Rough figures, taken from calculations and perturbed at random

Calculations on Li on Zn's site next to Li on Zn's site in wurtzite ZnO (space group P63mc) with approximate HSE06 hybrid DFT yield a transition level below conduction band (0/-1) of 2.79 eV.
Calculations on S on Ge's site next to interstitial F in diamond-cubic Ge (space group Fd-3m) with approximate HSE06 hybrid DFT yield a transition level below conduction band (+1/-1) of -0.07 eV.
Calculations on the (V_{Ga}–Sn_{Ga}) defect complex in ZnGaInO4 (space group No. 10) (ordered alloy structure) with approximate HSE06 hybrid DFT (remark: the host may rearrange around Sn_Ga–v_Ga(+1)) yield a transition level below conduction band (+1/-2) of 1.93 eV.
Calculations on the (C_{Ga}–C_{Ga}) defect complex in GaN with approximate HSE06 hybrid DFT yield a transition level below conduction band (+1/0) of 0.68 eV.
With approximate HSE06 hybrid DFT, we obtain for Al on Zr's site next to N on O's site in monoclinic ZrO2 (space group P21/c) (remark: Al_Zr–N_O(+6) has rearranged away from the named sites; Al_Zr–N_O(+6) may not be converged; Al_Zr–N_O(+4) has rearranged away from the named sites) a transition level below conduction band (+6/+4) of 3.96 eV.
Calculations on P on Te's site next to interstitial H in ZnTe (space group F-43m) with approximate HSE06 hybrid DFT yield a transition level below conduction band (0/-2) of 0.54 eV.